Learned estimates of DFT results for real and hypothetical materials (not first-principles results):

formula & symmetry & functional & remark & predicted band gap [eV] \\
\hline
Rb₂ZnGeSe₄ & I4̄2m, No. 121 & ML-HSE06 & - & 2.73 \\
LiLaMgN2 & P2/m & ML-DD-r2SCANH with spin-orbit coupling & - & 2.47 \\
ScHfCN & P4/mmm & ML-HSE06 & - & 0.00 \\
Zn₃Se₂S & Cc, No. 9 & ML-GW (G0W0@r2SCAN) & - & 3.00 \\
HfGeO4 & P21212 & ML-HSE06 & - & 5.30 \\
AlPaBr₆I₂ & Pm, No. 6 & ML-HSE06 & - & 2.61 \\
Bi₅Mo₂NCl₅O₁₃ & P1̄, No. 2 & ML-HSE06 & - & 2.04 \\
Zr₂SnGeSb₄ & I4̄2d, No. 122 & ML-GW (G0W0@HSE06) & - & 0.26 \\
strontium orthosilicate & Imm2, No. 44 & ML-HSE06 & - & 5.69 \\
Li3Cr2VO6 & C2/m & ML-HSE06 & - & 3.01 \\
K₄CdAsP & Cm, No. 8 & ML-HSE06 & - & 1.23 \\
FrMgMnP₆O₁₈ & P1, No. 1 & ML-HSE06 & - & 3.22 \\
TbNiAl & P6̄2m, No. 189 & ML-HSE06 & 4f levels left out & 0.00 \\
Ag₂Se₂S₅ & Ima2, No. 46 & ML-HSE06 & - & 1.16 \\
Sc₃CrPO₈ & P3c1, No. 158 & ML-HSE06 & - & 3.18 \\
NaYTe₄ & P4/nbm, No. 125 & ML-HSE06 & - & 0.63 \\
NaGdIn₂Br₆ & C2, No. 5 & ML-HSE06 & - & 3.63 \\
Cs₂Mo₃S₂O₈ & C2/c, No. 15 & ML-HSE06 & - & 3.15 \\
MgMnZr₂O₆ & R3, No. 146 & ML-HSE06 & - & 4.72 \\
GaTaO4 & P2/c & ML-HSE06 & - & 5.20 \\
AlCl₃·6H₂O & R3̄c, No. 167 & ML-G0W0 with spin-orbit coupling & - & 8.74 \\
NbTe₂ReS₈ & Cmcm, No. 63 & ML-HSE06+D3 & - & 0.29 \\
Ca₂NiSbP & P6̄2m, No. 189 & ML-HSE06 & - & 0.00 \\
FeHf₂O₆ & P3̄1m, No. 162 & ML-HSE06 & - & 0.18 \\